According to ML-r2SCAN, NaNb10O18 [#14] has a hydrostatic bulk modulus of 185 GPa.
At the ML-r2SCAN level, LaIrZr [#62] shows a hydrostatic bulk modulus of 98 GPa.
At the ML-r2SCAN level, BiZrNbO6 [#2] shows a hydrostatic bulk modulus of 124 GPa.
According to ML-r2SCAN, Sr2Ag3CuTe4 [#115] has a hydrostatic bulk modulus of 49 GPa.